ML estimates for real and hypothetical materials:

* Pm-3m BaSnO3(100) covered by C2/m NbAs2(20-1): ML-r²SCAN+rVV10 shortest interatomic distance across the interface 1.93 Å
* P6_3mc AlN(10-10) covered by P-1 Ca2V2O7(101): ML-r²SCAN+rVV10 shortest interatomic distance across the interface 1.79 Å
* P6_3/mmc Mg(0001) covered by Fd-3m Mg2GeO4(110): ML-r²SCAN+rVV10 shortest interatomic distance across the interface 1.94 Å
* I-42d CuPN2(100) covered by P4/nmm LaOF(100): ML-r²SCAN+rVV10 shortest interatomic distance across the interface 1.74 Å
* Fm-3m MnSe(100) covered by Pm-3m NiAl(110): ML-r²SCAN+rVV10 shortest interatomic distance across the interface 2.51 Å
* Pna2_1 CdP2(010) covered by R-3c TeO3(01-12): ML-r²SCAN+rVV10 shortest interatomic distance across the interface 1.82 Å
* I-4 Cu2ZnGeTe4(001) covered by P2_13 RuSi(110): ML-r²SCAN+rVV10 shortest interatomic distance across the interface 2.38 Å
* Pm-3m SrZrO3(100) covered by P4/nmm NdOCl(001): ML-r²SCAN+rVV10 shortest interatomic distance across the interface 2.78 Å
* Pnma Co2Si(001) on P63/mmc InSe(0001): ML-r²SCAN+rVV10 shortest interatomic distance across the interface 2.29 Å
* R-3m GaGeTe(0001) covered by I4/mcm SrS2(001): ML-r²SCAN+rVV10 shortest interatomic distance across the interface 3.49 Å
* Fd-3m Si(100) covered by P-6m2 WN(10-12): ML-r²SCAN+rVV10 shortest interatomic distance across the interface 2.35 Å
* P63mc AlN(11-20) on Fd-3m MgAl2O4(110): ML-r²SCAN+rVV10 shortest interatomic distance across the interface 1.78 Å
* P-3m1 CaZn2As2(0001) on Fm-3m CdF2(110): ML-r²SCAN+rVV10 shortest interatomic distance across the interface 2.01 Å
* Fm-3m MgS(100) covered by Fm-3m Li3Sb(100): ML-r²SCAN+rVV10 shortest interatomic distance across the interface 2.44 Å
* Fd-3m C(100) covered by I4/mcm Mo2B(101): ML-r²SCAN+rVV10 shortest interatomic distance across the interface 1.76 Å
* Fd-3m Ca2Ta2O7(100) covered by Im-3m Li(100): ML-r²SCAN+rVV10 shortest interatomic distance across the interface 1.82 Å
* Pm-3m CoAl(110) on P3121 BaZnO2(10-10): ML-r²SCAN+rVV10 shortest interatomic distance across the interface 1.79 Å
* I4/mcm TlInSe2(110) covered by F-43m HfPdSn(100): ML-r²SCAN+rVV10 shortest interatomic distance across the interface 2.59 Å
* Pnma CaZrO3(010) covered by Fm-3m SrSe(100): ML-r²SCAN+rVV10 shortest interatomic distance across the interface 2.56 Å
* I4/mmm K2HgO2(001) covered by Pmmm KAuO2(010): ML-r²SCAN+rVV10 shortest interatomic distance across the interface 2.64 Å
* P2/c GdTaO4(001) covered by Pm-3m CoAl(110): ML-r²SCAN+rVV10 shortest interatomic distance across the interface 1.84 Å
* Fm-3m Cu(111) covered by R-3m RbLuO2(10-14), lattice match 2: ML-r²SCAN+rVV10 shortest interatomic distance across the interface 2.01 Å
* P-4m2 HgCdTe2(100) [zincblende (110)] covered by R-3m CsICl2(01-12), lattice match 2: ML-r²SCAN+rVV10 shortest interatomic distance across the interface 2.72 Å
* Pm-3m SmRh(110) covered by Fm-3m Cs2ZrCl6(111): ML-r²SCAN+rVV10 shortest interatomic distance across the interface 2.82 Å